# Learned estimates of DFT results for possibly hypothetical materials (not simulated directly)

| Crystal | Symmetry | System | Method | Result |
|---|---|---|---|---|
| tetragonal Al4 Sc1 Y3 | P4/mmm, no. 123 | - | ML-DFT (r2SCAN) | plasma energy 3.34 eV |
| Mg5ZnAg3Au9 | I422 | (110) surface | ML-DFT (r2SCAN) | work function φ 4.36 eV |